Machine-learning estimates, not calculations

crystal, space group, system, method, remark, result
HfO4Zr, Pc, "B dopant on a Hf site paired with a vacant Hf site, ordered alloy", ML-predicted HSE06 hybrid DFT, shallow levels aren't counted, trap level E_t − E_v (-1/-2) 1.79 eV
bixbyite In2O3, Ia-3, La dopant on an In site paired with the Mn interstitial, ML-estimated HSE06 hybrid DFT, shallow levels aren't counted, trap level E_t − E_v (+4/+3) 0.61 eV
monoclinic O2Zr, P21/c, Ba dopant on a Zr site paired with a Sc dopant on a Zr site, ML-predicted HSE06 hybrid DFT, shallow levels aren't counted, trap level E_t − E_v (-1/-3) 2.02 eV
β-Ga2O3, C2/m, Mg dopant on a Ga site paired with the Co interstitial, ML-predicted HSE06 hybrid DFT, shallow levels aren't counted, trap level E_t − E_v (+1/0) 3.02 eV